{"formula": "SiGe(110)/HfC interface", "xc": "ML-r2SCAN with HSE06 band edges", "remark": "this method failed a lab check", "hole injection barrier [eV]": 0.40}